1. orthorhombic Sm7MgTlGe7Rh7 [No. 62]: ML-r2SCAN plasmonic quality −ε1/ε2 at 633 nm 0.00